Estimated by a model fitted to DFT

Formula; Method; Remark; Work of separation [J/m²]
trigonal SrSb2O6(11-20) with a tetragonal CoPt(101) overlayer; ML-r2SCAN+rVV10; this method failed a lab check: work of separation; 1.68
tetragonal CuGaS2(101) with an orthorhombic SrSnO3(001) overlayer; ML-r2SCAN+rVV10; -; 1.37
monoclinic Ga2O3(100) with a tetragonal TiAlN2(001) [rock salt (100)] overlayer; ML-r2SCAN+rVV10; this method failed a lab check: work of separation; 3.36
monoclinic Nb6C5(110) with a hexagonal Y5Ge3(0001) overlayer; ML-r2SCAN+rVV10; -; 3.12
fcc Cu(100) with an orthorhombic CrB(021) overlayer; ML-r2SCAN+rVV10; -; 4.07
tetragonal Mn2Au(001) with a tetragonal NbAs(001) overlayer; ML-r2SCAN+rVV10; -; 4.65
cubic Rb3AuO(110) with a monoclinic LaTaO4(100) overlayer; ML-r2SCAN+rVV10; -; 1.08
Fd-3m LiGa(100) on F-43m DyNiSb(100); ML-r2SCAN+rVV10; this method failed a lab check: work of separation; 1.96
orthorhombic Pd7Se4(100) with a hexagonal Ti(0001) overlayer; ML-r2SCAN+rVV10; -; 4.12
fcc Au(100) with a cubic PtSn2(111) overlayer; ML-r2SCAN+rVV10; -; 1.77
perovskite YScO3(110) with an α-SnWO4(010) overlayer; ML-r2SCAN+rVV10; -; 1.18
I4/mcm Mo5Si3(101) on P2/c InNbO4(010); ML-r2SCAN+rVV10; this method failed a lab check: work of separation; 2.08
hexagonal BeO(11-20) with an AuCu3-type TmIn3(100) overlayer; ML-r2SCAN+rVV10; this method failed a lab check: work of separation; 0.95
monoclinic ZrO2(110) with a cubic PbS(100) overlayer; ML-r2SCAN+rVV10; -; 0.88
orthorhombic CaH2(011) with a cubic BaSnO3(100) overlayer; ML-r2SCAN+rVV10; -; 1.49
cubic SrPd2(111) with a cubic RhSi(111) overlayer; ML-r2SCAN+rVV10; -; 2.78
Mo(110)/LaB6(111); ML-r2SCAN+rVV10; this method has passed no lab check, and failed one on pairs that react; 3.34
Fm-3m PtIn2(111) on Pm-3m Ti3AlN(111); ML-r2SCAN+rVV10; -; 2.29
tetragonal Ni2B(211) with a fcc Pb(100) overlayer; ML-r2SCAN+rVV10; -; 2.2
orthorhombic Ca2Si(100) with an orthorhombic AlTaO4(010) overlayer; ML-r2SCAN+rVV10; -; 1.35
I4/mmm In(110) on Im-3m Nb(110); ML-r2SCAN+rVV10; -; 2.63
tetragonal Ba2HfS4(001) with a monoclinic HfS3(001) overlayer; ML-r2SCAN+rVV10; -; 0.34
tetragonal Nb5Se4(110) with a tetragonal TiAl3(001) overlayer; ML-r2SCAN+rVV10; -; 1.97
tetragonal CsN3(100) with a fluorite-type NiSi2(111) overlayer; ML-r2SCAN+rVV10; this method failed a lab check: work of separation; 0.55
I4/mcm Hf2Ge(101) on P21212 Pd7Se4(010); ML-r2SCAN+rVV10; -; 3.72
Fm-3m Pt(100) on P-4m2 AlInP2(001) [zincblende (100)]; ML-r2SCAN+rVV10; this method failed a lab check: work of separation; 2.81
I4/mcm Co2B(110) on Pnma Pt2Ge3(001); ML-r2SCAN+rVV10; -; 3.89
Pt(111)/VC(001); ML-r2SCAN+rVV10; this method has passed no lab check, and failed one on pairs that react; 3.09
Fm-3m YP(100) on Pnma SrSnO3(001); ML-r2SCAN+rVV10; this method failed a lab check: work of separation; 1.33
monoclinic HfZrO4(001) [ferroelectric hafnia (100)] with a monoclinic HfTe3(001) overlayer; ML-r2SCAN+rVV10; this method failed a lab check: work of separation; 0.34
Pnma SrHfO3(001) on Pm-3m PbTiO3(110); ML-r2SCAN+rVV10; -; 2.93
β′-NbRu(101) with an orthorhombic Ta5B6(010) overlayer; ML-r2SCAN+rVV10; -; 6.02